According to an ML model of a dielectric-dependent hybrid + spin-orbit coupling, the KTaxNb1−xO3 (x = 0.25)/PbHfO3 interface, pseudomorphic on PbZr0.75Sn0.25O3(001) (remark: this method failed a lab check) has an electron barrier from the first layer into the second of 1.13 eV.
At the ML model of a dielectric-dependent hybrid + spin-orbit coupling level, the KSbO3/SrSnO3 interface, pseudomorphic on NdGaO3(001) (remark: this method failed a lab check) shows an electron barrier from the first layer into the second of 3.08 eV.
According to an ML model of a dielectric-dependent hybrid + spin-orbit coupling, the SrZrO3/KNbO3 interface, pseudomorphic on SrTiO3(001) (remark: this method failed a lab check) has an electron barrier from the first layer into the second of -2.63 eV.
At the ML model of a dielectric-dependent hybrid + spin-orbit coupling level, the BaTiO3/La0.5Bi0.5Al0.25In0.75O3 interface, pseudomorphic on SrTiO3(001) (remark: this method failed a lab check) shows an electron barrier from the first layer into the second of 1.31 eV.
At the ML model of a dielectric-dependent hybrid + spin-orbit coupling level, the LaAlO3/Ba0.5Pb0.5Zr0.5Sn0.5O3 interface, pseudomorphic on LaAlO3(001) (remark: this method failed a lab check) shows an electron barrier from the first layer into the second of -1.00 eV.
At the ML model of a dielectric-dependent hybrid + spin-orbit coupling level, YScO3/AgNb0.25Sb0.75O3 on Ca0.5Pb0.5SnO3(001) (remark: this method failed a lab check) shows an electron barrier from the first layer into the second of -3.92 eV.
At the ML model of a dielectric-dependent hybrid + spin-orbit coupling level, PbSnO3/NaSbO3 on SrZr0.25Ti0.75O3(001) (remark: this method failed a lab check) shows an electron barrier from the first layer into the second of -1.44 eV.
According to an ML model of a dielectric-dependent hybrid + spin-orbit coupling, the NaSbO3/CaZrO3 interface, pseudomorphic on AgNbO3(001) (remark: this method failed a lab check) has an electron barrier from the first layer into the second of 3.39 eV.